Compound, Symmetry, Theory, Shear elastic modulus [GPa]
Ti4Cu2O, Fd-3m, ML-r2SCAN, 84